Estimates, from a fitted model

Table. ML-estimated volume per atom [Å³].
LaCs3F6 24.9
Sm2Ga17 18.85
VAg2ClO3 15.45
KBi0.7Sc0.3P4O12 13.66
ordered Li0.5K1.5RhO3 14.94
Zn2P2H10CCl2S11 17.32
CsSmP4S12 25.9
NaZn4Ta3O12 (No. 146) 11.57
MgGeAu 18.66
CsPb2Cl3.4Br1.6 31.2
Rb1.5K0.5Sb2SO4F6 17.25
ordered K2.5Na0.5NdSe3O12 15.89
Hf0.5Zr0.5SiO4 10.92
ordered Mg0.5Zn0.5F2 11.24
Sr3Tb2Ir3C14 14.76
Na3Sr3InP4 (No. 186) 26.2